formula	space group	theory	real part of the relative permittivity at 633 nm
NbCuRuAu	#123	ML-r²SCAN	5.4
RuZn2Al	#11	ML-r²SCAN	6.8
Sr2Al7Cu7Rh9	P-62m	ML-r²SCAN	-5.6
ZnGa5Fe	#123	ML-r²SCAN	-10.1